Ca3B2N4 (R-3m), neutral N monovacancy, N-rich chemical potentials by ML-r²SCAN -> defect formation enthalpy ΔHf 4.3 eV
K3MgCo2F9 (P4/mmm) by ML-HSE -> optical permittivity ε_opt 2.2
ZrFe3Si2 (P63/mmc), (10-10) surface by ML-RPBE -> O adsorption energy (RPBE) -1.9 eV
TaS2/ZrS2 monolayer junction by ML-r2SCAN+rVV10 with HSE06 band edges (remark: this method failed a lab check) -> electron injection barrier 1.0 eV